Estimates for ideal, clean interfaces

According to ML-r2SCAN+rVV10, P42/mnm MoO2(101) on Cmcm CaTi2O4(001) has a work of separation W<sub>sep</sub> of 2.9 J/m^2.
At the ML-r2SCAN+rVV10 level, CuSe<sub>2</sub>(101) on GaS(0001) (remark: this method failed a lab check: work of separation) shows a work of separation W<sub>sep</sub> of 0.2 J/m^2.
According to ML-r2SCAN+rVV10, V<sub>3</sub>B<sub>2</sub>(100) on PdSi(011) has a work of separation W<sub>sep</sub> of 4.4 J/m^2.
According to ML-r2SCAN+rVV10, ZnRh<sub>2</sub>O<sub>4</sub>(100) on Sr<sub>3</sub>As<sub>4</sub>(110) has a work of separation W<sub>sep</sub> of 2.7 J/m^2.